Estimates from a network trained on simulations for real and hypothetical materials

At the ML-DFT-r2SCAN level, the Si(110)/CaMg₂ interface shows an interfacial energy of 0.20 J/m2.

According to ML-DFT-r2SCAN, the AlSb(001)/ZrOs₂ interface has an interfacial energy of 0.76 J/m2.

According to ML-DFT-r2SCAN, the InAlAs₂(001)/YZn₁₂ interface has an interfacial energy of 0.55 J/m2.

According to ML-DFT-r2SCAN, the diamond(111)/V₂AlC interface has an interfacial energy of 2.08 J/m2.

According to ML-DFT-r2SCAN, the Si(111)/NbRh interface, with interfacial Mg has an interfacial energy of -0.46 J/m2.

According to ML-DFT-r2SCAN, the c-BN(001)/AgZn interface has an interfacial energy of 4.78 J/m2.

At the ML-DFT-r2SCAN level, Ta2Si on CdSe(0001) shows an interfacial energy of 0.92 J/m2.

According to ML-DFT-r2SCAN, Y5Si3 on GaN(000-1) has an interfacial energy of 0.26 J/m2.

According to ML-DFT-r2SCAN, the c-BN(110)/La₃Se₄ interface has an interfacial energy of 3.19 J/m2.

At the ML-DFT-r2SCAN level, NbPd3 on Si(001), with segregated Pt shows an interfacial energy of -0.24 J/m2.

According to ML-DFT-r2SCAN, Rh2Ge on c-BN(001) has an interfacial energy of 4.54 J/m2.

At the ML-DFT-r2SCAN level, the ZnS(001)/HfNi₂Ga interface shows an interfacial energy of 0.17 J/m2.

At the ML-DFT-r2SCAN level, YGa2 on BeTe(001) shows an interfacial energy of -0.03 J/m2.

According to ML-DFT-r2SCAN, the InGaP₂(001)/HfN interface has an interfacial energy of 1.06 J/m2.

At the ML-DFT-r2SCAN level, the AlGaN₂(0001̄)/IrO₂ interface shows an interfacial energy of -2.65 J/m2.

At the ML-DFT-r2SCAN level, the Ga₂AsSb(001)/TaB interface shows an interfacial energy of 1.94 J/m2.

At the ML-DFT-r2SCAN level, the InGaAs₂(001)/Nb₃Ge interface shows an interfacial energy of 0.35 J/m2.

At the ML-DFT-r2SCAN level, the BAs(001)/ErAu interface shows an interfacial energy of -0.04 J/m2.

At the ML-DFT-r2SCAN level, the GaP(001)/Zr interface shows an interfacial energy of -2.08 J/m2.

At the ML-DFT-r2SCAN level, the α-Ga₂O₃(0001)/ScIn₃ interface shows an interfacial energy of -2.73 J/m2.

At the ML-DFT-r2SCAN level, the InAs(110)/VSi₂ interface shows an interfacial energy of 1.66 J/m2.

According to ML-DFT-r2SCAN, the Si(111)/PtGe₂ interface, with interfacial S has an interfacial energy of 0.27 J/m2.

At the ML-DFT-r2SCAN level, Nb5Si3 on ZnS(001) shows an interfacial energy of 1.02 J/m2.

According to ML-DFT-r2SCAN, the β-Ga₂O₃(001)/Ru₂Si interface has an interfacial energy of 1.71 J/m2.

At the ML-DFT-r2SCAN level, C49-TiSi2 on AlN(0001) shows an interfacial energy of 2.02 J/m2.

According to ML-DFT-r2SCAN, the H-terminated diamond(001)/In interface has an interfacial energy of 0.45 J/m2.

According to ML-DFT-r2SCAN, the GaAs(110)/MgPd interface has an interfacial energy of 0.72 J/m2.

According to ML-DFT-r2SCAN, LaPd5 on Ga2AsSb(001) has an interfacial energy of -0.39 J/m2.

At the ML-DFT-r2SCAN level, the CdZnTe₂(001)/Nb₃Ge interface shows an interfacial energy of 0.74 J/m2.

At the ML-DFT-r2SCAN level, the ZnO(0001)/Er₅Ga₃ interface shows an interfacial energy of -5.91 J/m2.

According to ML-DFT-r2SCAN, the AlAs(110)/Mg₂La interface has an interfacial energy of -0.76 J/m2.

At the ML-DFT-r2SCAN level, CoSi on CdS(10-10) shows an interfacial energy of 1.91 J/m2.